Surrogate-model predictions

ML-r²SCAN+rVV10 run on triclinic Mg2V2O7(010) covered by cubic YZn(100) (remark: this method failed a lab check: work of separation) finished: separation work = 2.7 J/m²
ML-r²SCAN+rVV10 run on orthorhombic AlTaO4(010) covered by face-centered cubic Pd(111) (remark: this method failed a lab check: work of separation) finished: separation work = 1.3 J/m²
ML-r²SCAN+rVV10 run on H-phase Ti2AlN(0001) covered by cubic BaMoO3(100) finished: separation work = 3.91 J/m²
ML-r²SCAN+rVV10 run on B-terminated NbB2(0001)–Co(0001) interface (remark: this method has passed no lab check, and failed one on pairs that react) finished: ideal work of separation (W_sep) = 4.7 J/m²
ML-r²SCAN+rVV10 run on tetragonal AgAlS2(103) covered by hexagonal perovskite Ba5Nb4O15(0001) finished: separation work = 0.62 J/m²
ML-r²SCAN+rVV10 run on hexagonal Sc2O2S(0001) covered by rhombohedral La2GeI2(0001) finished: separation work = 0.2 J/m²
ML-r²SCAN+rVV10 run on orthorhombic NiSi(001) covered by β-Ta2N(10-10) finished: separation work = 3.96 J/m²
ML-r²SCAN+rVV10 run on orthorhombic CsCuO(110) covered by tetragonal NbP(101) (remark: this method failed a lab check: work of separation) finished: separation work = 0.55 J/m²
ML-r²SCAN+rVV10 run on MoN-terminated MoN(11−20)–TiN(001) interface (remark: this method has passed no lab check, and failed one on pairs that react) finished: ideal work of separation (W_sep) = 3.25 J/m²
ML-r²SCAN+rVV10 run on cubic Mg2Ge(111) covered by B3 BeTe(111)B finished: separation work = 0.9 J/m²
ML-r²SCAN+rVV10 run on tetragonal SnO2(100) covered by tetragonal Ta2B(101) (remark: this method failed a lab check: work of separation) finished: separation work = 3.61 J/m²
ML-r²SCAN+rVV10 run on trigonal Te(10-10) covered by cubic TiRu(100) (remark: this method failed a lab check: work of separation) finished: separation work = 3.15 J/m²
ML-r²SCAN+rVV10 run on C2/m CoGe(001) on Pnma CaH2(001) (remark: this method failed a lab check: work of separation) finished: separation work = 2.5 J/m²
ML-r²SCAN+rVV10 run on Fm-3m LaTe(100) on F-43m YPtSb(110) (remark: this method failed a lab check: work of separation) finished: separation work = 1.51 J/m²
ML-r²SCAN+rVV10 run on cubic ZrRh3(111) covered by cubic Laves phase YNi2(110) finished: separation work = 4.16 J/m²
ML-r²SCAN+rVV10 run on Ga-terminated Ti2GaC(0001)–Ca(001) interface (remark: this method has passed no lab check, and failed one on pairs that react) finished: ideal work of separation (W_sep) = 1.94 J/m²